1. LaCuOS (102)/NaBr (100) interface, lattice match 2: ML-r2SCAN+rVV10 with HSE06 band edges band offset VBM(LaCuOS) − VBM(NaBr) 2.63 eV
2. F-43m SiC(100) on I4/mmm CaO2(001): ML-r2SCAN+rVV10 with HSE06 band edges band offset VBM(SiC) − VBM(CaO2) 0.23 eV
3. Cmcm InI(001) on I-42d CuGaSe2(110): ML-r2SCAN+rVV10 with HSE06 band edges band offset VBM(InI) − VBM(CuGaSe2) -0.01 eV
4. monoclinic Ga2O3 (100)/SnO2 (110) interface: ML-r2SCAN+rVV10 with HSE06 band edges band offset VBM(Ga2O3) − VBM(SnO2) 0.50 eV
5. Si2N2O (100)/GaAs (110) interface: ML-r2SCAN+rVV10 with HSE06 band edges band offset VBM(Si2N2O) − VBM(GaAs) -2.35 eV
6. Fm-3m NaCl(100) on P-3m1 SrMg2N2(0001): ML-r2SCAN+rVV10 with HSE06 band edges band offset VBM(NaCl) − VBM(SrMg2N2) -4.03 eV
7. Na3As (10-11)/MgF2 (101) interface: ML-r2SCAN+rVV10 with HSE06 band edges band offset VBM(Na3As) − VBM(MgF2) 6.53 eV
8. Pnma MgB4(100) on R-3m KTbS2(10-14): ML-r2SCAN+rVV10 with HSE06 band edges (remark: 4f levels left out) band offset VBM(MgB4) − VBM(KTbS2) 2.83 eV
9. P-3m1 SrMg2Bi2(0001) on Fm-3m BaF2(111): ML-r2SCAN+rVV10 with HSE06 band edges band offset VBM(SrMg2Bi2) − VBM(BaF2) 6.78 eV
10. MgSc2S4 (110)/Ba4Ta2O9 (0001) interface, lattice match 2: ML-r2SCAN+rVV10 with HSE06 band edges band offset VBM(MgSc2S4) − VBM(Ba4Ta2O9) 0.52 eV
11. CdTe (100)/MgWO4 (010) interface: ML-r2SCAN+rVV10 with HSE06 band edges band offset VBM(CdTe) − VBM(MgWO4) 3.15 eV
12. trigonal La2O3 (0001)/monoclinic Ga2O3 (100) interface: ML-r2SCAN+rVV10 with HSE06 band edges band offset VBM(La2O3) − VBM(Ga2O3) 0.76 eV
13. Fm-3m BaF2(111) on Pnma BaI2(001): ML-r2SCAN+rVV10 with HSE06 band edges band offset VBM(BaF2) − VBM(BaI2) -3.68 eV
14. CdSnP2 (110)/InAs (110) interface: ML-r2SCAN+rVV10 with HSE06 band edges band offset VBM(CdSnP2) − VBM(InAs) -0.28 eV
15. BaMg2As2 (0001)/Li3As (10-11) interface: ML-r2SCAN+rVV10 with HSE06 band edges band offset VBM(BaMg2As2) − VBM(Li3As) -0.07 eV
16. MgCl2 (0001)/AlInN2 (010) [wurtzite (10-10)] interface: ML-r2SCAN+rVV10 with HSE06 band edges band offset VBM(MgCl2) − VBM(AlInN2) -3.35 eV